Properties predicted by machine learning for materials that may not exist (not first-principles results):

AlHf6La2Si6W3 (Pmma) was studied in ML-DFT (r2SCAN), where its interband ε2 (3 eV) equals 16.9.
Within ML-DFT (r2SCAN), Ga6InZn (Amm2) is found to have an interband ε2 (3 eV) of 7.75.
PbS3Se2Y6 (C2/m) was studied in ML-DFT (r2SCAN), where its interband ε2 (3 eV) equals 5.41.
Within ML-DFT (r2SCAN), GaHfOs (P-62m) is found to have an interband ε2 (3 eV) of 21.8.
CaIrAlSn (Amm2) was studied in ML-DFT (r2SCAN), where its interband ε2 (3 eV) equals 11.0.
Ca3Si2Ta2 (P3m1) was studied in ML-DFT (r2SCAN), where its interband ε2 (3 eV) equals 9.3.
Ag3MnSc4 (P4/mmm) was studied in ML-DFT (r2SCAN), where its interband ε2 (3 eV) equals 7.9.
Mg3Sc4Zn2 (C2/m) was studied in ML-DFT (r2SCAN), where its interband ε2 (3 eV) equals 9.7.
Within ML-DFT (r2SCAN), AgTi2S4 (R-3m) is found to have an interband ε2 (3 eV) of 6.06.
YPt4Al6 (P-6m2) was studied in ML-DFT (r2SCAN), where its interband ε2 (3 eV) equals 10.3.
Pt2TiY2 (P3m1) was studied in ML-DFT (r2SCAN), where its interband ε2 (3 eV) equals 9.1.
Bi5SbSr8 (I-4) was studied in ML-DFT (r2SCAN), where its interband ε2 (3 eV) equals 11.0.
Within ML-DFT (r2SCAN), LaPRh3 (I4mm) is found to have an interband ε2 (3 eV) of 15.2.
AgB9Be3CuW9 (C222) was studied in ML-DFT (r2SCAN), where its interband ε2 (3 eV) equals 17.4.
Within ML-DFT (r2SCAN), BMo2Ru6 (Fm-3m) is found to have an interband ε2 (3 eV) of 27.2.
CrPd12Sn3 (P4/mmm) was studied in ML-DFT (r2SCAN), where its interband ε2 (3 eV) equals 12.5.
Ag3Al3GeSe8 (R-3m) was studied in ML-r2SCAN+rVV10, where its interband ε2 (3 eV) equals 6.46.
Within ML-r2SCAN+rVV10, BaPt4Te8 (Cm) is found to have an interband ε2 (3 eV) of 12.3.
MgSc2Y (Immm) was studied in ML-DFT (r2SCAN), where its interband ε2 (3 eV) equals 9.0.
Sc2RuPC (P4/mmm) was studied in ML-DFT (r2SCAN), where its interband ε2 (3 eV) equals 12.4.
Within ML-DFT (r2SCAN), Hf2Ni3Zn4 (C2/m) is found to have an interband ε2 (3 eV) of 15.8.
Cd3Co8CuLa12 (Cmmm) was studied in ML-DFT (r2SCAN), where its interband ε2 (3 eV) equals 12.6.
IrK2LuO6 (Fm-3m) was studied in ML-DFT (r2SCAN), where its interband ε2 (3 eV) equals 4.13.
Within ML-DFT (r2SCAN), B2CoIrSr (I-4m2) is found to have an interband ε2 (3 eV) of 7.54.
Within ML-DFT (r2SCAN), Cu5Ir3Mg5Y3 (C2/m) is found to have an interband ε2 (3 eV) of 10.9.
Within ML-DFT (r2SCAN), AgAl2Au4Y (R-3m) is found to have an interband ε2 (3 eV) of 9.3.
Within ML-DFT (r2SCAN), Ni3IrP (Pm-3m) is found to have an interband ε2 (3 eV) of 12.1.
Within ML-DFT (r2SCAN), Al2SmZn2 (I4/mmm) is found to have an interband ε2 (3 eV) of 19.5.
Within ML-r2SCAN+rVV10, BiPdTe (Pmn21) is found to have an interband ε2 (3 eV) of 13.8.
Zr3Sc2Si18Sn27 (R3) was studied in ML-DFT (r2SCAN), where its interband ε2 (3 eV) equals 22.4.
Within ML-DFT (r2SCAN), Ag16Ga14Sc15 (C2/m) is found to have an interband ε2 (3 eV) of 11.7.
Within ML-DFT (r2SCAN), Ge4NbVZn2 (P4mm) is found to have an interband ε2 (3 eV) of 23.8.